Surrogate-model predictions

Formula	Theory	Remark	Result
Fm-3m Ar(110) on R-3c LaAlO3(0001)	ML-r2SCAN+rVV10	-	work of separation (WoS) 0.2 J/m2
Ta5Si3(211)/V3Sb(100)	ML-r2SCAN+rVV10	-	work of separation (WoS) 4 J/m2
Pd3Te2(110)/YF3(101)	ML-r2SCAN+rVV10	this method failed a lab check: work of separation	work of separation (WoS) 0.5 J/m2
RuB2(110)/Pd(001) interface	ML-r2SCAN+rVV10	this method has passed no lab check, and failed one on pairs that react	interfacial cleavage energy 4.3 J/m2
HfC(100)/BaSe3(001)	ML-r2SCAN+rVV10	this method failed a lab check: work of separation	work of separation (WoS) 1 J/m2
Zr3Te(110)/ThTe(110)	ML-r2SCAN+rVV10	-	work of separation (WoS) 2.4 J/m2
CuTe(001)/B4C(010)	ML-r2SCAN+rVV10	this method failed a lab check: work of separation	work of separation (WoS) 1.6 J/m2
rock salt-structured TaN(001)/Sr(001) interface	ML-r2SCAN+rVV10	this method has passed no lab check, and failed one on pairs that react	interfacial cleavage energy 1.3 J/m2
Os(10-10)/ZnGeP2(100)	ML-r2SCAN+rVV10	this method failed a lab check: work of separation	work of separation (WoS) 3 J/m2
LaSe(100)/AgLaOS(102)	ML-r2SCAN+rVV10	this method failed a lab check: work of separation	work of separation (WoS) 0.9 J/m2
Pm-3m BaMoO3(100) on I-43d Y2C3(100)	ML-r2SCAN+rVV10	-	work of separation (WoS) 2.7 J/m2
CuS2(110)/NiSb2(110)	ML-r2SCAN+rVV10	-	work of separation (WoS) 1.3 J/m2